Estimated by a model fitted to DFT

{"formula": "α-aluminum(III) oxide", "case": "Si substituting for Al next to Si substituting for Al (Si_Al–Si_Al)", "xc": "ML-predicted DFT-HSE06", "remark": "shallow levels aren't counted", "transition level above valence band (0/-2) [eV]": 6.9}
{"formula": "C", "sg": "Fd-3m", "case": "Al on C's site next to interstitial Fe", "xc": "ML-predicted DFT-HSE06", "remark": "shallow levels aren't counted", "transition level above valence band (0/-1) [eV]": 4.7}